Machine-learning estimates (not first-principles results)

Formula	Symmetry	Functional	ΔE_f [eV/atom]
NaAg2AsSe3S	Ama2	ML-DFT-r2SCAN	-0.36
TmTiTaO6	C2	ML-DFT-r2SCAN	-3.50
PtAu₂Ir₄	P1̄	ML-DFT-r2SCAN	0.10
C₈H₁₂SnN₄O₆Nb₂	P2₁/c	ML-r2SCAN+rVV10	-0.70
IrFeNiAl	F4̄3m	ML-DFT-r2SCAN	-0.48
K8SiTe3Cl6	Pm-3m	ML-DFT-HSE06	-1.61
Rb2KAsF6	Fm-3m	ML-DFT-r2SCAN	-2.66
KSbP2S6	P21	ML-DFT-r2SCAN	-0.58
K₂GaPb	Cmcm	ML-r2SCAN+rVV10	-0.24
Be₃Zn₉Ga₆TeSe₂₀	P6₁	ML-r2SCAN+rVV10	-0.77
Li2Pa3CrBi2O14	P-1	ML-DFT-r2SCAN	-2.72
Rb₂KRhF₆	Fm3̄m	ML-DFT-r2SCAN	-2.65
Sr₄FeCoTe₂O₁₂	Pmmn	ML-r2SCAN+U+rVV10	-2.27
Sr3Pd2Si4	C2/m	ML-DFT-r2SCAN	-0.70
LaAlZn₂	R3m	ML-DFT-r2SCAN	-0.41
TaIr₃In₂C₂	P3m1	ML-r2SCAN+rVV10	-0.17